Estimates for ideal, clean interfaces

At the ML-predicted r2SCAN+rVV10 level, Zr5Al3C (10-10) covered by Tb (10-11) shows a work of separation per unit area of 2.55 J/m2. At the ML-predicted r2SCAN+rVV10 level, CaHBr (001) covered by Ta2C (10-10) (remark: this method failed a lab check: work of separation) shows a work of separation per unit area of 0.69 J/m2. According to ML-predicted r2SCAN+rVV10, P4132 Ta3Al2C(110) on R3m NiS(11-20) has a work of separation per unit area of 3.69 J/m2. At the ML-predicted r2SCAN+rVV10 level, the RuAl (110)/InTaO4 (010) interface (remark: this method failed a lab check: a work of adhesion's change between two substrates) shows an interface separation energy of 1.96 J/m2. At the ML-predicted r2SCAN+rVV10 level, the Ni (111)/B-terminated TaB2 (0001) interface (remark: this method has passed no lab check, and failed one on pairs that react) shows an interface separation energy of 4.43 J/m2. At the ML-predicted r2SCAN+rVV10 level, the Li (110)/WSi2 (110) interface (remark: this method has passed no lab check, and failed one on pairs that react) shows an interface separation energy of 1.98 J/m2. According to ML-predicted r2SCAN+rVV10, Pbam Ti9Se2(010) on Fm-3m Al(111) has a work of separation per unit area of 2.07 J/m2. According to ML-predicted r2SCAN+rVV10, the Cd (0001)/LaGaO3 (120) interface (remark: this method failed a lab check: a work of adhesion's change between two substrates) has an interface separation energy of 0.6 J/m2. At the ML-predicted r2SCAN+rVV10 level, Fm-3m Au(111) on Cmcm HfGe2(010) shows a work of separation per unit area of 2.63 J/m2. According to ML-predicted r2SCAN+rVV10, Pnma HfSi(210) on Pnma SrGd2O4(001) (remark: this method failed a lab check: work of separation) has a work of separation per unit area of 1.1 J/m2. According to ML-predicted r2SCAN+rVV10, Si (111) covered by Ta5B6 (010) (remark: this method failed a lab check: work of separation) has a work of separation per unit area of 3.51 J/m2. At the ML-predicted r2SCAN+rVV10 level, Cu (111) covered by CoGe (001) shows a work of separation per unit area of 2.86 J/m2. At the ML-predicted r2SCAN+rVV10 level, Pm-3m BaMoO3(111) on P63/mmc NiSb(10-10) shows a work of separation per unit area of 1.62 J/m2. According to ML-predicted r2SCAN+rVV10, the La (001)/LaB6 (111) interface (remark: this method has passed no lab check, and failed one on pairs that react) has an interface separation energy of 2.01 J/m2. At the ML-predicted r2SCAN+rVV10 level, TaRu (111) covered by HfTe3 (001) shows a work of separation per unit area of 1.88 J/m2. At the ML-predicted r2SCAN+rVV10 level, RuTe2 (111) covered by PdSb2 (111) (remark: this method failed a lab check: work of separation) shows a work of separation per unit area of 1.88 J/m2. At the ML-predicted r2SCAN+rVV10 level, CuAlTe2 (110) covered by MgSc2S4 (110) shows a work of separation per unit area of 0.79 J/m2. According to ML-predicted r2SCAN+rVV10, TaN (10-11) (P-62m) covered by Mg (10-10) has a work of separation per unit area of 2.09 J/m2. According to ML-predicted r2SCAN+rVV10, Ag2SiO3 (010) covered by PbTe (110) has a work of separation per unit area of 0.97 J/m2. At the ML-predicted r2SCAN+rVV10 level, SnSe (100) (Pnma) covered by AgCuS (100) shows a work of separation per unit area of 0.32 J/m2. According to ML-predicted r2SCAN+rVV10, AlP (110) covered by CaTiO3 (001) has a work of separation per unit area of 1.74 J/m2. At the ML-predicted r2SCAN+rVV10 level, NiTe2 (0001) covered by Cd (10-11) shows a work of separation per unit area of 0.89 J/m2. At the ML-predicted r2SCAN+rVV10 level, Ho (0001) covered by TaS2 (0001) shows a work of separation per unit area of 3.07 J/m2. At the ML-predicted r2SCAN+rVV10 level, Ti3AlN (110) covered by LaRu2 (100) shows a work of separation per unit area of 4.3 J/m2.